Approximate values from a learned model for real and hypothetical materials (not simulated directly)

Q: What does ML-r2SCAN+rVV10 give for monolayer Bi2Se3 on WSi2(110)?
A: The unrelaxed work of adhesion is 1.46 J/m2.

Task: estimate the ML-r2SCAN+rVV10 result for single-layer germanium monosulfide/hafnium ditelluride.
Answer: unrelaxed work of adhesion 0.27 J/m2